Machine-learning estimates for possibly hypothetical materials (not first-principles results)

Formula	Symmetry	Functional	Result
orthorhombic ScNiZn	No. 63	ML-r²SCAN, quasi-harmonic to first order	average linear CTE at room temperature (r2SCAN) 13 10⁻⁶/K
cubic CaCoS3O9	No. 198	ML-r²SCAN	mean linear CTE at room temperature 15 10⁻⁶/K
tetragonal Pd5InRh	No. 123	ML-r²SCAN, quasi-harmonic to first order	average linear CTE at room temperature (r2SCAN) 12 10⁻⁶/K
hexagonal ZrMoP	No. 189	ML-r²SCAN	mean linear CTE at room temperature 7 10⁻⁶/K